Machine-learning estimates, not calculations

formula	functional	work of separation (WoS) [J m-2]
RbAlF4(100) on CaZnF4(101)	ML-predicted r2SCAN+rVV10	0.86
BaBr2(101) on SnO2(100)	ML-predicted r2SCAN+rVV10	0.64
MgB4(100) on PbS(111)	ML-predicted r2SCAN+rVV10	0.98
I4/mmm TaNi2(001) on P6/mmm LaCu2(10-11)	ML-predicted r2SCAN+rVV10	3.23